Machine-learning estimates for known or invented materials

ML-r²SCAN+rVV10 with HSE06 band edges run on ML GeSe contacted by CuZn(110) (remark: this method failed a lab check) finished: Schottky barrier height for electrons = 0.97 eV
ML-HSE06 + SOC run on AlAsP (P content 25%)–GeSn (Sn content 3.125%) heterointerface grown on GaAs(001) (remark: this method failed a lab check) finished: valence band lineup (AlAs₀.₇₅P₀.₂₅ measured from Ge₀.₉₆₈₇₅Sn₀.₀₃₁₂₅) = -1.40 eV
ML-DFT (r2SCAN) run on MgAs (Pbca), As_Mg + Mg_As antisite pair, charge: 0 finished: close anti-site pair energy = 3.18 eV
ML-r²SCAN+U run on W₂Y₂O₇ (I4₁/a) finished: effective mass of electrons = 1.54 m_0
ML-r²SCAN+rVV10 run on I-4 ZnAl2Te4(100) on F-43m SiGe(110) (remark: this method failed a lab check) finished: separation work = 0.83 J/m2
ML-r²SCAN, from the Fermi surface run on GaHfZr₂ (Immm) finished: average plasma frequency = 4.00 eV
ML-r²SCAN+rVV10 run on BaZrO₃(110) [Pm3̄m] on top of ScAlN₂(010) [Pmc2₁] [wurtzite (10-10)] (remark: this method failed a lab check) finished: separation work = 1.70 J/m2
ML-r²SCAN+rVV10 with HSE06 band edges run on SrHfO₃(010) [Pnma]/Sr₂Nb₂O₇(010) [Cmc2₁] junction finished: valence band lineup (SrHfO₃ measured from Sr₂Nb₂O₇) = 0.96 eV
ML-r²SCAN+D3 run on glassy Sb-Se-Ge-Te (32 at.% Se, 24 at.% Ge and 11 at.% Te, balance Sb) (remark: a learned potential made the glass) finished: energy of formation per atom = -0.05 eV/atom
ML-HSE06 + SOC run on Al₀.₃₁₂₅Ga₀.₆₈₇₅As₀.₅₆₂₅Sb₀.₄₃₇₅–AlGaAs (Al content 6.25%) heterointerface grown on GaAs(001) (remark: this method failed a lab check) finished: valence band lineup (Al₀.₃₁₂₅Ga₀.₆₈₇₅As₀.₅₆₂₅Sb₀.₄₃₇₅ measured from Al₀.₀₆₂₅Ga₀.₉₃₇₅As) = 0.50 eV
ML-r²SCAN+rVV10 run on Zn(0001) on top of WO₃(1̄01) (remark: this method failed a lab check) finished: ideal work of separation (W_sep) = 0.50 J/m2
ML-DFT (r2SCAN) run on AlN(101̄0) covered by Y₃Ge₅ finished: interfacial energy σ = 1.41 J/m2